Machine-learning estimates for known or invented materials:

Q: What does ML-r²SCAN give for rhombohedral HoLiO2 (space group R-3m)?
A: The electron effective mass m* is 0.68 mₑ.